Output of a DFT surrogate (not simulated directly).

* AgAuGd2O4 [P-6m2]: ML-r²SCAN Young's modulus E 74 GPa
* MnCuZnP2 [Pnma]: ML-r2SCAN+rVV10 Young's modulus E 118 GPa
* Cd2Ga4SiP4S4 [P-4]: ML-r²SCAN Young's modulus E 91 GPa
* Pd11Sb2As2 [Fd-3m]: ML-r²SCAN Young's modulus E 72 GPa
* Ga3SiAs4 [I-42m]: ML-r2SCAN+rVV10 Young's modulus E 89 GPa
* K2Sr4Zn2CoO9 [Pmm2]: ML-r²SCAN Young's modulus E 106 GPa
* Pr3CuTe2 [Immm]: ML-r2SCAN+rVV10 Young's modulus E 70 GPa
* Sr2Au4ZnGa3 [P-4m2]: ML-r²SCAN Young's modulus E 53 GPa